Machine-learning estimates, not calculations

Q: What does ML-estimated HSE06 give for Ga at a site normally held by Si immediately neighbouring a single Ca atom replacing Ge in zinc-blende SiGe (space group F-43m) (an ordered alloy)?
A: The binding energy, neutral complex from neutral partners is 0.79 eV.

Task: estimate the ML-predicted HSE06 result for a single Cr interstitial and Nb substituting for In side by side in zinc-blende InP (space group F-43m) (remark: shallow levels aren't counted).
Answer: thermodynamic charge transition level (+3/+2) from the valence band 0.09 eV

Q: What does ML-estimated HSE06 give for Sc on Hf's site next to Si on Hf's site in monoclinic HfO2?
A: The binding energy (positive if they attract) (Sc_Hf(-1) + Si_Hf(-1) → Sc_Hf–Si_Hf(-2)) is 0.07 eV.

Task: estimate the ML-estimated HSE06 result for the C_i defect immediately neighbouring one Cu atom in place of a host Zr atom in HfZrO4 (space group Pc) (an ordered alloy) (remark: shallow levels aren't counted).
Answer: E(+3/+2) − E_VBM 1.03 eV

Q: What does estimated HSE06 give for the As-on-N substitution adjacent to one Fe atom in an interstitial position in h-BN (space group P63/mmc)?
A: The pair binding energy (As_N(0) + Fe_i(0) → As_N–Fe_i(0)) is 1.02 eV.

Q: What does surrogate HSE06 give for the N_C-Co_i pair in 4H-SiC (space group P63mc)?
A: The binding energy associated with N_C(+1) + Co_i(0) → N_C–Co_i(+1) is 0.23 eV.

Q: What does ML-predicted r2SCAN give for Se(i) carrying total charge +2 in Ga2O3 (space group C2/m) (β-phase)?
A: The kinetic barrier to long-range diffusion is 0.65 eV.

Q: What does ML-estimated HSE06 give for a nearest-neighbor pair of As replacing a N atom and an Ag_Al substitution in 2H-AlN?
A: The E_B (neutral) is 2.19 eV.

Task: estimate the ML-HSE06 result for interstitial vanadium diffusion in ordered crystalline InGaZnO4 (space group P2/m, no. 10) (q=+2).
Answer: migration barrier 1.11 eV

Q: What does surrogate HSE06 give for the Cr interstitial and Si occupying one O site on neighbouring sites in θ-Al2O3?
A: The reaction energy gain for Si_O(0) + Cr_i(+2) → Si_O–Cr_i(+2) is 1.85 eV.

Task: estimate the surrogate HSE06 result for the Ba_Sn-V_O complex in rutile SnO2 (space group P42/mnm) (remark: shallow levels aren't counted).
Answer: ε(+1/0) referenced to the valence band edge 0.68 eV

Q: What does estimated HSE06 give for I on O's site next to a vacancy of Si in alpha-quartz SiO2 (space group P3221)?
A: The complex binding energy for total charge -2 is 6.37 eV.